crystal, method, VBM of ZnGeN2 relative to AlInAs2 [eV]
Pna21 ZnGeN2(010) on P-4m2 AlInAs2(001) [zincblende (100)], ML-r2SCAN+rVV10 with HSE06 band edges, -1.1